Q: What does ML-r2SCAN give for AuN5Sc4SnTa3 in #63?
A: The plasma frequency is 3.13 eV.

Q: What does ML-r2SCAN give for NbPd4 in #87?
A: The plasma frequency is 3.47 eV.

Q: What does ML-r2SCAN give for IrSi3Zr2 in #8?
A: The plasma frequency is 3.03 eV.

Q: What does ML-r2SCAN give for ordered Ga1.5Al1.5Pt in #189?
A: The plasma frequency is 5.69 eV.

Task: estimate the ML-r2SCAN result for TiAlIn7AgAu4 in R3m.
Answer: plasma frequency 4.09 eV

Q: What does ML-r2SCAN give for AlIn2Co12 in I4/m?
A: The plasma frequency is 5.12 eV.

Q: What does ML-r2SCAN give for IrPPt5 in #123?
A: The plasma frequency is 4.71 eV.

Task: estimate the ML-r2SCAN result for Pt7Sn3 in #12.
Answer: plasma frequency 2.91 eV

Q: What does ML-r²SCAN+rVV10 give for La12MgMnP3S4Sb3 in #107?
A: The plasma frequency is 2.00 eV.

Q: What does ML-r2SCAN give for LaRu2PdCo4 in R-3m?
A: The plasma frequency is 3.22 eV.

Q: What does ML-r2SCAN give for Ag3Au8Th in #2?
A: The plasma frequency is 4.21 eV.

Q: What does ML-r2SCAN give for Rh3Sr3Zn8 in #71?
A: The plasma frequency is 3.70 eV.

Task: estimate the ML-r2SCAN result for BaPdAl in P213.
Answer: plasma frequency 2.97 eV

Task: estimate the ML-r2SCAN result for Ba2Zn2Al3 in C2/m.
Answer: plasma frequency 3.47 eV

Q: What does ML-r2SCAN give for YCoNi in P4/nmm?
A: The plasma frequency is 2.93 eV.

Q: What does ML-r2SCAN give for TiMn3Zn2Ni4 in Fmmm?
A: The plasma frequency is 3.01 eV.

Q: What does ML-r2SCAN give for Pt2HfSi in Pnma?
A: The plasma frequency is 2.59 eV.

Q: What does ML-r2SCAN give for CaZn3Al in R-3m?
A: The plasma frequency is 5.41 eV.

Task: estimate the ML-r2SCAN result for Bi3HfSc4SeTe in #42.
Answer: plasma frequency 2.70 eV

Q: What does ML-r²SCAN+U give for As6Mn2Ni3O24V in #146?
A: The plasma frequency is 0.50 eV.

Task: estimate the ML-r2SCAN result for MnPdAs2 in Pmn21.
Answer: plasma frequency 3.80 eV

Q: What does ML-r2SCAN give for Os3O5(OH) in Pmn21?
A: The plasma frequency is 2.46 eV.

Q: What does ML-r2SCAN give for AlFe3Ta2 in #194?
A: The plasma frequency is 2.27 eV.

Q: What does ML-r2SCAN give for Al4Cr in I4/mmm?
A: The plasma frequency is 4.66 eV.

Task: estimate the ML-r2SCAN result for B6In2Nb2Ti in #156.
Answer: plasma frequency 4.13 eV

Task: estimate the ML-r²SCAN+rVV10 result for Ag2InSSe2 in #9.
Answer: plasma frequency 2.15 eV

Q: What does ML-r2SCAN give for Cu5Mn4Y3 in #38?
A: The plasma frequency is 1.93 eV.

Task: estimate the ML-r2SCAN result for Ag5Au2Mg2 in #12.
Answer: plasma frequency 6.92 eV

Q: What does ML-r2SCAN give for AuIr2Ru3Te6W in #156?
A: The plasma frequency is 2.48 eV.

Q: What does ML-r2SCAN give for Cr5In2O2 in #157?
A: The plasma frequency is 2.08 eV.

Q: What does ML-r²SCAN, from the Fermi surface give for RuSc2Zr in #44?
A: The mean plasma frequency is 3.66 eV.

Task: estimate the ML-r2SCAN result for AgMg5 in Pmmm.
Answer: plasma frequency 6.94 eV